Estimates for ideal, clean interfaces

rhombohedral RbSmO2 (10-11)/orthorhombic P (010) junction
functional: ML-r2SCAN+rVV10
interface separation energy: 0.33 J/m^2

tetragonal ZrSiS (001)/orthorhombic HfSi (210) junction
functional: ML-r2SCAN+rVV10
interface separation energy: 1.44 J/m^2